Machine-learning estimates (not calculations).

Formula & Space group & Case & Functional & Result \\
\hline
BaTl2Cd5Te6Se & P-3m1, No. 164 & (0001) face & ML-r2SCAN+rVV10 & ionization energy 4.5 eV \\
LiAlCdGeTe4 & Cm, No. 8 & - & ML-r2SCAN+rVV10 & shear modulus 14 GPa \\